Machine-learning estimates, not calculations

Q: What does estimated HSE06 give for substitutional P on the Hf sublattice paired with Y at a Hf site in monoclinic HfO2 (remark: shallow levels aren't counted)?
A: The ε(+1/0) above the valence band maximum is 0.58 eV.

Task: estimate the ML-predicted HSE06 result for the Bi_Si-Ti_Si complex in 4H-SiC.
Answer: binding energy (positive if they attract) (Bi_Si(+1) + Ti_Si(0) → Bi_Si–Ti_Si(+1)) 0.08 eV